A machine-learned model estimated all of the following values to approximate the stated functional; they are not calculations or measurements. Some random noise has been added.

The predicted segregation energy (final minus initial energy as the dopant leaves the semiconductor interior for the best interface site) for an interstitial chlorine atom at the boundary between Si(001) and a film of a-Al2Ti2O7 (remark: an idealized interface; a learned potential made the glass), using ML-r2SCAN, is -4.5 eV.
Question: For the Os/Si(001) heterointerface hosting the Al_Si substitutional defect (remark: an idealized interface), what is the best-site segregation energy (interface minus semiconductor interior) in ML-r2SCAN? Answer: -1.6 eV.
We consider the silicon-on-Ge substitution at the junction of a-AlLaO3 and Ge(001) (remark: an idealized interface; a learned potential made the glass), for which the ML-r2SCAN solute segregation energy (energy with the dopant at its preferred interface site less that with it in the semiconductor) is -2.0 eV.
The ML-r2SCAN number for the segregation energy per dopant atom of the TiAl3/Si(111) heterointerface hosting zinc occupying one Si site (remark: an idealized interface) is -1.67 eV.
The ML-r2SCAN number for the dopant segregation energy (best interface site relative to the semiconductor interior, negative if the interface is preferred) of a single sulfur interstitial where a-Si0.6Ca0.4O1.16N0.29 meets SiGe(001) (remark: an idealized interface; a learned potential made the glass) is -0.4 eV.
For a system consisting of an extra ruthenium atom between lattice sites at the plane of contact between NiSi and Ge(001) (remark: an idealized interface), the ML-r2SCAN segregation energy (negative when the best interface site is more stable than a site inside the semiconductor) is -2.7 eV.
The short answer is that the ML-r2SCAN segregation energy per dopant atom for interstitial gold placed at the a-Si0.6Ca0.4O1.16N0.29-on-SiGe(001) interface (remark: an idealized interface; a learned potential made the glass) is -1.3 eV.
Turning to sodium at an interstitial site at the junction of CaSi (CrB type) and Ge(110) (remark: an idealized interface), the ML-r2SCAN segregation energy (energy change on moving the dopant from inside the semiconductor to its most stable interface site) amounts to -0.19 eV.
Within the ML-r2SCAN approximation, the segregation energy (final minus initial energy as the dopant leaves the semiconductor interior for the best interface site) for selenium at a site normally held by Si at the interface of a-Y0.8Ta0.2O1.7 on SiGe3(001) (remark: an idealized interface; a learned potential made the glass) takes the value -1.7 eV.
For a system consisting of indium on the Si sublattice in the interfacial region of ScGe/SiGe(001) (remark: an idealized interface), the ML-r2SCAN segregation energy per dopant atom is -1.06 eV.
ML-r2SCAN segregation energy for gallium on the Si sublattice at the Si(001) face beneath a layer of Cu2As (remark: an idealized interface): about -0.9 eV.
The table lists the ML-r2SCAN interface segregation energy for interstitial scandium placed at the a-Si0.7Ge0.3O2-on-Si(001) interface (remark: an idealized interface; a learned potential made the glass) as -4.5 eV.
Next is an interstitial molybdenum atom where a-Y0.8Sr0.2O1.4 meets Si(001) (remark: an idealized interface; a learned potential made the glass), where ML-r2SCAN puts the segregation energy (final minus initial energy as the dopant leaves the semiconductor interior for the best interface site) at 0.4 eV.
The entry for the Te_Si substitutional defect at the junction of a-HfSiO4 and Si(001) (remark: an idealized interface; a learned potential made the glass) records the ML-r2SCAN segregation energy (dopant energy at the best interface site minus that inside the semiconductor) as -0.7 eV.
When magnesium occupying one Si site at the interface that Si(111) forms with Ni3Sb (remark: an idealized interface) is treated with ML-r2SCAN, the interfacial segregation energy (energy at the preferred interface site, taking the semiconductor interior as zero) is -3.4 eV.
The dopant segregation energy (best interface site relative to the semiconductor interior, negative if the interface is preferred) for tellurium on the Si sublattice in the interfacial region of Hf5Ge3 (Mn5Si3 type)/Si(110) (remark: an idealized interface), according to ML-r2SCAN, is about -2.4 eV.
